Estimates for ideal, clean interfaces

orthorhombic Sb2S3 (101)/α-CaF2 (110) / ML-estimated r2SCAN+rVV10 / W_sep: 0.29 J/m²
orthorhombic TiGe2 (010)/bcc Cs (111) / ML-estimated r2SCAN+rVV10 / W_sep: 0.97 J/m²
cubic Cu3Au (110)/zircon-type ThSiO4 (110) / ML-estimated r2SCAN+rVV10 (remark: this method failed a lab check: work of separation) / W_sep: 1.16 J/m²
cubic NbC (100)/hexagonal Hf2S (10-10) / ML-estimated r2SCAN+rVV10 / W_sep: 2.14 J/m²
tetragonal ZnGa2Se4 (100)/rhombohedral LaAlO3 (01-12) / ML-estimated r2SCAN+rVV10 / W_sep: 0.35 J/m²
Pm-3m ScPd3(111) on Cm ScAl3N4(010) [wurtzite (11-20)] / ML-estimated r2SCAN+rVV10 (remark: this method failed a lab check: work of separation) / W_sep: 2.09 J/m²
orthorhombic CaTi2O4 (001)/hexagonal Ru (10-10) / ML-estimated r2SCAN+rVV10 / W_sep: 2.54 J/m²
hexagonal AlN (11-20)/tetragonal ScPO4 (110) / ML-estimated r2SCAN+rVV10 / W_sep: 1.11 J/m²
cubic HfB12 (110)/rhombohedral RbYS2 (10-14) / ML-estimated r2SCAN+rVV10 (remark: this method failed a lab check: work of separation) / W_sep: 1.21 J/m²
trigonal Ti2O (0001)/body-centered cubic W (111) / ML-estimated r2SCAN+rVV10 / W_sep: 5.6 J/m²
Rh (001) on a NiSi2 (110) substrate / ML-estimated r2SCAN+rVV10 (remark: this method has passed no lab check, and failed one on pairs that react) / W_sep: 4.71 J/m²
trigonal GaAsO4 (0001)/rhombohedral MoS2 (0001) / ML-estimated r2SCAN+rVV10 / W_sep: 0.38 J/m²
body-centered cubic V (110)/trigonal AgScSe2 (10-12) / ML-estimated r2SCAN+rVV10 (remark: this method failed a lab check: work of separation) / W_sep: 2.48 J/m²
P6/mmm TaB2(10-11) on I41/amd YPO4(110) / ML-estimated r2SCAN+rVV10 (remark: this method failed a lab check: work of separation) / W_sep: 0.65 J/m²
α-Ti3SiC2 (0001)/cubic TbHg (100) / ML-estimated r2SCAN+rVV10 / W_sep: 3.41 J/m²
C2/m CuAl(001) on R-3m PtTe(0001) / ML-estimated r2SCAN+rVV10 / W_sep: 1.31 J/m²
tetragonal Pd4S (001)/trigonal La2O2S (0001) / ML-estimated r2SCAN+rVV10 (remark: this method failed a lab check: work of separation) / W_sep: 1.42 J/m²
monoclinic TaSb2 (10-1)/cubic Cu3Au (111) / ML-estimated r2SCAN+rVV10 / W_sep: 1.57 J/m²
cubic TiIr3 (100)/3C-Ag (100) / ML-estimated r2SCAN+rVV10 / W_sep: 3.4 J/m²
orthorhombic ScGe (001)/bct In (001) / ML-estimated r2SCAN+rVV10 / W_sep: 1.29 J/m²
hexagonal Nb2AlC (0001)/orthorhombic GeS (100) / ML-estimated r2SCAN+rVV10 (remark: this method failed a lab check: work of separation) / W_sep: 3.11 J/m²
tetragonal Zr2Si (101)/orthorhombic ZnGeN2 (010) / ML-estimated r2SCAN+rVV10 (remark: this method failed a lab check: work of separation) / W_sep: 2.99 J/m²
cubic TaN (100)/rhombohedral Ba3As2O8 (01-12) / ML-estimated r2SCAN+rVV10 (remark: this method failed a lab check: work of separation) / W_sep: 1.17 J/m²
monoclinic Nb2Se3 (10-1)/tetragonal CrO2 (110) / ML-estimated r2SCAN+rVV10 / W_sep: 0.82 J/m²
H-phase Ti2AlN (0001)/hexagonal WC (10-11) / ML-estimated r2SCAN+rVV10 / W_sep: 5.1 J/m²
tetragonal TiGa3 (101)/WC-type ZrTe (11-20) / ML-estimated r2SCAN+rVV10 / W_sep: 1.97 J/m²
Pm-3m LuPd(111) on Pm-3m Ni3Ge(100) / ML-estimated r2SCAN+rVV10 / W_sep: 3.85 J/m²
half-Heusler YPtSb (110)/tetragonal CdZnTe2 (100) [zincblende (110)] / ML-estimated r2SCAN+rVV10 / W_sep: 1.31 J/m²
cubic LaZn (110)/hexagonal GaS (0001) / ML-estimated r2SCAN+rVV10 (remark: this method failed a lab check: work of separation) / W_sep: 0.8 J/m²
cubic MgPd (110)/hexagonal CuScO2 (10-10) / ML-estimated r2SCAN+rVV10 (remark: this method failed a lab check: work of separation) / W_sep: 1.29 J/m²
B2 HoHg (111)/bct In (101) / ML-estimated r2SCAN+rVV10 / W_sep: 2.04 J/m²
Pu2C3-type Y2C3 (110)/hexagonal VB2 (10-11) / ML-estimated r2SCAN+rVV10 / W_sep: 2.25 J/m²